Crystal; Method; Remark; Conduction-band offset (second layer minus the first layer) [eV]
LaInO3/BaZrO3 heterojunction, pseudomorphic on Sr0.5Pb0.5HfO3(001); an ML model of a dielectric-dependent hybrid with spin–orbit coupling; this method failed a lab check; -0.07
β-Al1.25Ga0.75O3/β-Ga2O3 heterojunction, pseudomorphic on β-Al0.25Ga1.75O3(001); an ML model of a dielectric-dependent hybrid with spin–orbit coupling; this method failed a lab check; -1.14
β-In0.25Ga1.75O3/β-Al1.25In0.25Ga0.5O3 heterojunction, pseudomorphic on β-Ga2O3(001); an ML model of a dielectric-dependent hybrid with spin–orbit coupling; this method failed a lab check; 0.81
β-Al0.25In0.5Ga1.25O3/β-In0.25Ga1.75O3 heterojunction, pseudomorphic on β-Al0.75Ga1.25O3(010); an ML model of a dielectric-dependent hybrid with spin–orbit coupling; this method failed a lab check; 0.10
PbSn0.5Ti0.5O3/La0.5Bi0.5Al0.25Sc0.75O3 on PbSn0.75Ti0.25O3(001); an ML model of a dielectric-dependent hybrid with spin–orbit coupling; this method failed a lab check; 0.41
NaSbO3/Ba0.5Ca0.5Sn0.75Ti0.25O3 heterojunction, pseudomorphic on LaAl0.75Sc0.25O3(001); an ML model of a dielectric-dependent hybrid with spin–orbit coupling; this method failed a lab check; 2.03
NaTa0.25Sb0.75O3/SrZr0.5Sn0.5O3 heterojunction, pseudomorphic on LSAT(001); an ML model of a dielectric-dependent hybrid with spin–orbit coupling; this method failed a lab check; 2.58
β-Al0.75In0.5Ga0.75O3/β-Al0.5Ga1.5O3 heterojunction, pseudomorphic on β-Al0.75Ga1.25O3(001); an ML model of a dielectric-dependent hybrid with spin–orbit coupling; this method failed a lab check; 0.44
CaSnO3/Sr0.5Ca0.5ZrO3 on La0.5Bi0.5ScO3(001); an ML model of a dielectric-dependent hybrid with spin–orbit coupling; this method failed a lab check; 1.53
KTaO3/SrHf0.5Ti0.5O3 heterojunction, pseudomorphic on SrTiO3(001); an ML model of a dielectric-dependent hybrid with spin–orbit coupling; this method failed a lab check; 0.98
Sr0.5Ca0.5TiO3/LaAl0.5Sc0.5O3 heterojunction, pseudomorphic on SrTiO3(001); an ML model of a dielectric-dependent hybrid with spin–orbit coupling; this method failed a lab check; 2.58
β-Al0.5Ga1.5O3/β-AlIn0.5Ga0.5O3 on β-Ga2O3(−201); an ML model of a dielectric-dependent hybrid with spin–orbit coupling; this method failed a lab check; -0.04
SrGeO3/PbHfO3 heterojunction, pseudomorphic on PrScO3(001); an ML model of a dielectric-dependent hybrid with spin–orbit coupling; this method failed a lab check; 1.88
SrGeO3/LaAl0.5Sc0.5O3 heterojunction, pseudomorphic on SrTiO3(001); an ML model of a dielectric-dependent hybrid with spin–orbit coupling; this method failed a lab check; 3.95
Ba0.5Pb0.5TiO3/Sr0.5Ca0.5TiO3 heterojunction, pseudomorphic on Ba0.5Pb0.5TiO3(001); an ML model of a dielectric-dependent hybrid with spin–orbit coupling; this method failed a lab check; 0.25
β-AlIn0.5Ga0.5O3/β-Al0.75In0.5Ga0.75O3 heterojunction, pseudomorphic on β-Ga2O3(010); an ML model of a dielectric-dependent hybrid with spin–orbit coupling; this method failed a lab check; -0.08
BaSnO3/KNbO3 heterojunction, pseudomorphic on Sr0.5Pb0.5Zr0.75Ti0.25O3(001); an ML model of a dielectric-dependent hybrid with spin–orbit coupling; this method failed a lab check; 0.01
PbSnO3/BiGaO3 heterojunction, pseudomorphic on PbSnO3(001); an ML model of a dielectric-dependent hybrid with spin–orbit coupling; this method failed a lab check; 0.19
LaAl0.25Lu0.75O3/NaSbO3 heterojunction, pseudomorphic on Ba0.5Ca0.5Zr0.5Hf0.5O3(001); an ML model of a dielectric-dependent hybrid with spin–orbit coupling; this method failed a lab check; -4.04
β-In0.25Ga1.75O3/β-Al0.75Ga1.25O3 heterojunction, pseudomorphic on β-Al0.25Ga1.75O3(−201); an ML model of a dielectric-dependent hybrid with spin–orbit coupling; this method failed a lab check; 0.66
β-Al1.25In0.5Ga0.25O3/β-Al1.5Ga0.5O3 heterojunction, pseudomorphic on β-Al0.5Ga1.5O3(−201); an ML model of a dielectric-dependent hybrid with spin–orbit coupling; this method failed a lab check; 0.67
Ba0.5Sr0.5HfO3/Sr0.5Pb0.5HfO3 heterojunction, pseudomorphic on SrSnO3(001); an ML model of a dielectric-dependent hybrid with spin–orbit coupling; this method failed a lab check; -0.61
KTa0.25Nb0.75O3/La0.5Bi0.5Al0.25Sc0.75O3 heterojunction, pseudomorphic on PbHfO3(001); an ML model of a dielectric-dependent hybrid with spin–orbit coupling; this method failed a lab check; 1.34
BaSn0.25Ti0.75O3/K0.5Ag0.5Nb0.25Sb0.75O3 heterojunction, pseudomorphic on AgNbO3(001); an ML model of a dielectric-dependent hybrid with spin–orbit coupling; this method failed a lab check; -0.65
CaSn0.75Ge0.25O3/BiGaO3 heterojunction, pseudomorphic on LSAT(001); an ML model of a dielectric-dependent hybrid with spin–orbit coupling; this method failed a lab check; -0.09
LaAlO3/CaHfO3 heterojunction, pseudomorphic on K0.5Ag0.5Ta0.25Sb0.75O3(001); an ML model of a dielectric-dependent hybrid with spin–orbit coupling; this method failed a lab check; 0.91
SrTi0.25Ge0.75O3/NaSbO3 heterojunction, pseudomorphic on KTa0.5Nb0.5O3(001); an ML model of a dielectric-dependent hybrid with spin–orbit coupling; this method failed a lab check; -1.83
β-Al1.5In0.25Ga0.25O3/β-AlIn0.25Ga0.75O3 heterojunction, pseudomorphic on β-Al1.25Ga0.75O3(010); an ML model of a dielectric-dependent hybrid with spin–orbit coupling; this method failed a lab check; -0.38
BiScO3/PbSn0.5Ti0.5O3 heterojunction, pseudomorphic on BaSnO3(001); an ML model of a dielectric-dependent hybrid with spin–orbit coupling; this method failed a lab check; -0.13
CaZrO3/KNb0.25Sb0.75O3 heterojunction, pseudomorphic on NaTa0.75Nb0.25O3(001); an ML model of a dielectric-dependent hybrid with spin–orbit coupling; this method failed a lab check; -3.02
β-Al0.25In0.25Ga1.5O3/β-Al0.75Ga1.25O3 heterojunction, pseudomorphic on β-Al0.25Ga1.75O3(001); an ML model of a dielectric-dependent hybrid with spin–orbit coupling; this method failed a lab check; 0.65
NaNbO3/Ba0.5Sr0.5GeO3 heterojunction, pseudomorphic on KTa0.5Sb0.5O3(001); an ML model of a dielectric-dependent hybrid with spin–orbit coupling; this method failed a lab check; -1.45